C15 NdMg2(111)/cubic MnO(100) interface | ML-r2SCAN+rVV10 with HSE06 band edges (remark: this method failed a lab check; 4f levels left out) | Schottky barrier to the conduction band 0.76 eV
CsLu2PdTeSe3 (space group P3m1), V_Te^×, Te-rich | ML-r2SCAN+rVV10 | E_form 1.73 eV